Neural-network predictions (not calculations).

We ran ML-HSEsol on Mg$_{3}$Ti$_{2}$O$_{7}$ (space group Cmc2$_{1}$, #36) and found that its ion-clamped dielectric constant is 4.41.

We ran ML-PBEsol+SOC on YCuTa$_{2}$ (space group P4/nmm, #129) and found that its room-temperature resistivity is 47 micro-ohm cm.